Output of a DFT surrogate for materials that may not exist:

Q: What does an ML model of a dielectric-dependent hybrid+SOC give for the CaSnO₃/SrHfO₃ heterojunction, strained to SrTiO₃ (001) (remark: this method failed a lab check)?
A: The band offset VBM(first layer) − VBM(second layer) is -0.36 eV.

Q: What does an ML model of a dielectric-dependent hybrid+SOC give for PbHfO3/KTa0.75Nb0.25O3 on AgTa0.25Nb0.75O3(001) (remark: this method failed a lab check)?
A: The band offset VBM(first layer) − VBM(second layer) is 0.99 eV.

Q: What does an ML model of a dielectric-dependent hybrid+SOC give for the BaZr₀.₇₅Ti₀.₂₅O₃/K₀.₅Ag₀.₅TaO₃ heterojunction, strained to NdScO₃ (001) (remark: this method failed a lab check)?
A: The band offset VBM(first layer) − VBM(second layer) is -0.36 eV.

Q: What does an ML model of a dielectric-dependent hybrid+SOC give for the β-AlIn₀.₂₅Ga₀.₇₅O₃/β-Al₀.₇₅In₀.₅Ga₀.₇₅O₃ heterojunction, strained to β-Al₀.₇₅In₀.₅Ga₀.₇₅O₃ (010) (remark: this method failed a lab check)?
A: The band offset VBM(first layer) − VBM(second layer) is -0.08 eV.